Machine-learning estimates, not calculations

compound  method  remark  result
hexagonal LiPd (0001)/cubic CaS (100) interface  ML-r2SCAN+rVV10  this method failed a lab check: work of separation  work of interfacial separation 0.92 J m-2
cubic FeRh (100)/cubic HoTe (100) interface  ML-r2SCAN+rVV10  -  work of interfacial separation 2.47 J m-2
orthorhombic CrSBr (001)/tetragonal PtS (110) interface  ML-r2SCAN+rVV10  -  work of interfacial separation 0.34 J m-2
hexagonal V2AlC (0001)/cubic LaZn (111) interface  ML-r2SCAN+rVV10  -  work of interfacial separation 3.03 J m-2
tetragonal Sn (110)/rhombohedral RbErS2 (10-14) interface  ML-r2SCAN+rVV10  this method failed a lab check: work of separation  work of interfacial separation 0.5 J m-2
cubic NdHg (100)/cubic ZrIr3 (100) interface  ML-r2SCAN+rVV10  -  work of interfacial separation 4.42 J m-2
hexagonal Be (10-11)/hexagonal Ru (10-10) interface  ML-r2SCAN+rVV10  -  work of interfacial separation 5.1 J m-2
cubic Sc3InN (100)/orthorhombic TcP3 (100) interface  ML-r2SCAN+rVV10  this method failed a lab check: work of separation  work of interfacial separation 2.43 J m-2
Pm-3m YB6(110) on Fm-3m Li2Te(110)  ML-r2SCAN+rVV10  this method failed a lab check: work of separation  work of interfacial separation 1.08 J m-2
cubic TmMg (100)/tetragonal LaCuOS (102) interface  ML-r2SCAN+rVV10  this method failed a lab check: work of separation  work of interfacial separation 2.02 J m-2
hexagonal NiSb (10-10)/orthorhombic TiGe2 (111) interface  ML-r2SCAN+rVV10  -  work of interfacial separation 1.58 J m-2
I-42m Cu2HgGeS4(110) on P-4m2 InGaSb2(001) [zincblende (100)]  ML-r2SCAN+rVV10  -  work of interfacial separation 0.98 J m-2
orthorhombic Ti6Ge5 (010)/cubic Nb3Te (100) interface  ML-r2SCAN+rVV10  -  work of interfacial separation 3.39 J m-2
hexagonal YGa2 (0001)/tetragonal Ta5Si3 (211) interface  ML-r2SCAN+rVV10  -  work of interfacial separation 2.83 J m-2
cubic Cu (110)/cubic ScNiBi (110) interface  ML-r2SCAN+rVV10  this method failed a lab check: work of separation  work of interfacial separation 2.5 J m-2
cubic YbHg (110)/orthorhombic RuSb2 (010) interface  ML-r2SCAN+rVV10  this method failed a lab check: work of separation  work of interfacial separation 1.73 J m-2
Ti (0001)/TiAl-terminated antiperovskite-type Ti3AlN (001) interface  ML-r2SCAN+rVV10  this method has passed no lab check, and failed one on pairs that react  work of separation (WoS) 3.59 J m-2
orthorhombic IrGe (011)/tetragonal MgF2 (110) interface  ML-r2SCAN+rVV10  this method failed a lab check: work of separation  work of interfacial separation 0.45 J m-2
cubic Na3OCl (100)/tetragonal CuPN2 (101) interface  ML-r2SCAN+rVV10  -  work of interfacial separation 1.85 J m-2
I4/mmm NbGa3(101) on P63/mmc Li3P(0001)  ML-r2SCAN+rVV10  this method failed a lab check: work of separation  work of interfacial separation 1.34 J m-2
cubic ZrRh3 (100)/cubic Ag (111) interface  ML-r2SCAN+rVV10  -  work of interfacial separation 2.94 J m-2
cubic Ca2Ta2O7 (100)/cubic CdO (100) interface  ML-r2SCAN+rVV10  -  work of interfacial separation 0.92 J m-2
cubic SrO (100)/tetragonal WO3 (001) interface  ML-r2SCAN+rVV10  -  work of interfacial separation 0.48 J m-2
orthorhombic Pd7Se4 (010)/tetragonal IrO2 (101) interface  ML-r2SCAN+rVV10  -  work of interfacial separation 1.62 J m-2
cubic V3Sb (110)/trigonal BiPO4 (10-10) interface  ML-r2SCAN+rVV10  this method failed a lab check: work of separation  work of interfacial separation 2.57 J m-2
P63/mmc Nb2GaC(0001) on Pnma Cr3C2(001)  ML-r2SCAN+rVV10  -  work of interfacial separation 5.04 J m-2
C2/m Nb2Se(100) on Fm-3m RbCl(100)  ML-r2SCAN+rVV10  this method failed a lab check: work of separation  work of interfacial separation 0.39 J m-2
Fd-3m HfMo2(110) on F-43m TaRuSb(110)  ML-r2SCAN+rVV10  this method failed a lab check: work of separation  work of interfacial separation 3.9 J m-2
monoclinic Pt6Si5 (001)/tetragonal Zr2Si (211) interface  ML-r2SCAN+rVV10  -  work of interfacial separation 3.59 J m-2
cubic PrHg (100)/hexagonal TaB2 (10-11) interface  ML-r2SCAN+rVV10  -  work of interfacial separation 2.69 J m-2
Fm-3m Co(111) on Ccce AuSn4(010)  ML-r2SCAN+rVV10  -  work of interfacial separation 2.59 J m-2
hexagonal YB2 (10-11)/rhombohedral LiPb (11-20) interface  ML-r2SCAN+rVV10  -  work of interfacial separation 1.42 J m-2